Surrogate-model predictions

The complex formed by a B-for-Hf substitution and a W-for-Hf substitution in monoclinic HfO₂ [P2₁/c, No. 14] was studied in ML-estimated HSE06 (remark: shallow levels aren't counted), where its trap level Et − Ev (−/2−) equals 4.97 eV.
Zr on Al's site next to interstitial N in α-Al2O3 [R-3c] was studied in estimated HSE06 (remark: shallow levels aren't counted), where its trap level Et − Ev (+/0) equals 2.7 eV.